Surrogate-model predictions

cubic sodium fluoride (100)/trigonal zirconium diselenide (0001) by ML-predicted r2SCAN+rVV10 => work of separation 0.23 J/m2
orthorhombic copper germanium telluride (101)/cubic zirconia(111) by ML-predicted r2SCAN+rVV10 (remark: this method failed a lab check: work of separation) => work of separation 0.66 J/m2
hexagonal tungsten carbide (10-10)/hexagonal molybdenum monocarbide (11-20) by ML-predicted r2SCAN+rVV10 => work of separation 4.87 J/m2
tetragonal Nb3B2(100)/half-Heusler ZrCoBi(110) by ML-predicted r2SCAN+rVV10 (remark: this method failed a lab check: work of separation) => work of separation 3.57 J/m2
orthorhombic barium zinc oxysulfide (010)/rock-salt lithium hydride (100) by ML-predicted r2SCAN+rVV10 => work of separation 0.28 J/m2
Fm-3m Rb2S(110) on Pnma GdGaO3(001) by ML-predicted r2SCAN+rVV10 => work of separation 1 J/m2
hexagonal gallium nitride (11-20)/tetragonal Ga2AsP(100) [zincblende (110)] by ML-predicted r2SCAN+rVV10 => work of separation 1.36 J/m2
ε-Cu15Si4(100)/cubic Ca3SnO(100) by ML-predicted r2SCAN+rVV10 (remark: this method failed a lab check: work of separation) => work of separation 1.54 J/m2
CsCl-type SmRh(100)/MAX-phase Zr2InN(0001) by ML-predicted r2SCAN+rVV10 => work of separation 4.44 J/m2
Pd(111) on TiSi(210) (FeB structure) by ML-predicted r2SCAN+rVV10 (remark: this method has passed no lab check, and failed one on pairs that react) => work of separation 4.13 J/m2
monoclinic yttrium disilicate (010)/rhombohedral NaScO2(10-14) by ML-predicted r2SCAN+rVV10 => work of separation 1.29 J/m2
cubic Laves phase PrPt2(110)/rhombohedral bismuth(01-12) by ML-predicted r2SCAN+rVV10 => work of separation 1.69 J/m2
pyrochlore bismuth iridate (111)/hexagonal palladium silicide (10-10) by ML-predicted r2SCAN+rVV10 => work of separation 2.46 J/m2
orthorhombic silver thioarsenate (010)/trigonal calcium iodide (0001) by ML-predicted r2SCAN+rVV10 => work of separation 0.21 J/m2
Pm-3m NdCd(110) on R-3m B13C2(01-15) by ML-predicted r2SCAN+rVV10 => work of separation 3.11 J/m2
fcc aluminum(100)/cubic cadmium selenide (100) by ML-predicted r2SCAN+rVV10 (remark: this method failed a lab check: work of separation) => work of separation 0.72 J/m2
P63/mmc Ti3Al(0001) on Pm-3m PrB6(111) by ML-predicted r2SCAN+rVV10 => work of separation 3.89 J/m2
cubic SrHg(110)/orthorhombic cobalt digermanide (111) by ML-predicted r2SCAN+rVV10 => work of separation 1.83 J/m2
orthorhombic palladium disulfide (001)/cubic iron disulfide (100) by ML-predicted r2SCAN+rVV10 => work of separation 0.6 J/m2
orthorhombic YGe3(010)/rhombohedral copper gallium oxide (01-12) by ML-predicted r2SCAN+rVV10 (remark: this method failed a lab check: work of separation) => work of separation 1.6 J/m2
cubic LuRh2(111)/hexagonal tungsten diselenide (0001) by ML-predicted r2SCAN+rVV10 (remark: this method failed a lab check: work of separation) => work of separation 1.12 J/m2
Fd-3m HfMo2(100) on Fm-3m Ir(100) by ML-predicted r2SCAN+rVV10 => work of separation 6.38 J/m2
monoclinic tantalum triselenide (001)/tetragonal zirconia(101) by ML-predicted r2SCAN+rVV10 (remark: this method failed a lab check: work of separation) => work of separation 0.33 J/m2
cubic ZrIr3(111)/cubic strontium telluride (100) by ML-predicted r2SCAN+rVV10 (remark: this method failed a lab check: work of separation) => work of separation 1.47 J/m2
Fm-3m Ag(100) on P42/mnm MgH2(110) by ML-predicted r2SCAN+rVV10 (remark: this method failed a lab check: work of separation) => work of separation 0.98 J/m2
hexagonal Ti2AlC(0001)/B2 TbMg(111) by ML-predicted r2SCAN+rVV10 => work of separation 2.8 J/m2
B2 TiRe(100)/cubic yttrium antimonide (100) by ML-predicted r2SCAN+rVV10 => work of separation 3.58 J/m2
orthorhombic nickel germanide (101)/cubic hafnium oxide (110) by ML-predicted r2SCAN+rVV10 (remark: this method failed a lab check: work of separation) => work of separation 1.32 J/m2
bcc molybdenum(111)/tetragonal zirconium dihydride (101) by ML-predicted r2SCAN+rVV10 => work of separation 2.85 J/m2
tetragonal titanium trialuminide (112)/cubic iron(110) by ML-predicted r2SCAN+rVV10 => work of separation 4.11 J/m2
F-43m CdS(110) on Pbcn CaB2O4(001) by ML-predicted r2SCAN+rVV10 => work of separation 0.45 J/m2
hexagonal lanthanum(0001)/tetragonal hafnium oxide (101) by ML-predicted r2SCAN+rVV10 (remark: this method failed a lab check: work of separation) => work of separation 1.76 J/m2